Estimates, from a fitted model

ML-estimated Debye temperature [K]:
Cr0.2Pt0.8Te2 | 199
Nb2P0.54As0.46C | 547
NdFe6Sn6 | 332
Ga2Rh | 356
PtSrP3 | 322
Cu3V3P7 | 465
PdTlCa | 192
Ni5SiAs | 400
TiGe | 473
Ca4Al4Ga2CoO14 | 447
W2Ge | 352
Zn2BaS2 | 273
C3PbN3BrO3F4 | 190
CaFe2Al2 | 395
CoHN | 466
Nb0.97Hf0.03B2 | 839
NiBi2S4 | 209
V2In | 395
TiTe0.8RhSe0.2 | 266
CdP2Rh2 | 306
LaOGdS2 | 289
Ni2ZnHfSb2 | 298
LuCu4Pb | 246
N2CoIr | 392